ML-r2SCAN meta-GGA predicts that crystalline Ta$_{3}$ZrN$_{4}$ deposited on amorphous ZrO$_{2}$, interfacial oxygen 7 nm⁻² (remark: a learned potential made the glass; this method failed a lab check) has an effective work function of 4.45 eV.